Compound & Space group & Theory & Interband ε2 (1 eV) \\
\hline
hexagonal Ni4ReMg48Dy10 & P-62m, hexagonal & ML-r2SCAN & 51.7 \\
trigonal AuNiGe2 & P-3m1, trigonal & ML-r2SCAN & 36.6 \\
Y4Rh3Zn & P4/mmm & ML-r2SCAN & 27.6 \\
tetragonal B4AuAl5 & P4/mmm, tetragonal & ML-r2SCAN & 30.1 \\
orthorhombic BaAg6Mg5 & Cmmm, orthorhombic & ML-r2SCAN & 35.9 \\
In3Cu4Pd4Pt4 & P4/mmm & ML-r2SCAN & 38.7 \\
trigonal MnCaSbO6 & P312, trigonal & ML-r2SCAN+U & 3.42 \\
ErRhSb & Pnma & ML-r2SCAN & 15.5 \\
tetragonal Au2Sn3Cu6Co6Ta4 & I4mm, tetragonal & ML-r2SCAN & 34.2 \\
orthorhombic Ni4CoIn3Ba12 & Fmmm, orthorhombic & ML-r2SCAN & 24.6 \\
Er2Y2Ga3 & R-3m & ML-r2SCAN & 28.1 \\
Zr2WRu5B2 & P4/mbm & ML-r2SCAN & 13.7 \\
ZnSn6Pd4Pt & P-3 & ML-r2SCAN & 38.7 \\
InSiS2 & P-62m & ML-r2SCAN & 2.58 \\
orthorhombic Pt3Sn5 & Cmmm, orthorhombic & ML-r2SCAN & 43.5 \\
orthorhombic In7Ag5Ba & Imm2, orthorhombic & ML-r2SCAN & 61 \\
Sr2GeGaN & P21/m & ML-r2SCAN & 3.42 \\
monoclinic Bi51Sr4Ba2 & C2/m, monoclinic & ML-r2SCAN & 51.1 \\
hexagonal La3SnGe3As3Pd3Rh3 & P-62m, hexagonal & ML-r2SCAN & 26.8 \\
CaYPt4In2 & P-6m2 & ML-r2SCAN & 32.4 \\
hexagonal AgGa4V5Hf & P-62c, hexagonal & ML-r2SCAN & 35.6 \\
orthorhombic Al2MgSrSi & Imm2, orthorhombic & ML-r2SCAN & 19.1 \\
monoclinic AlLa & P2_1/m, monoclinic & ML-r2SCAN & 42.6 \\
orthorhombic Mn6Ta5Mo & Cmmm, orthorhombic & ML-r2SCAN & 12.0 \\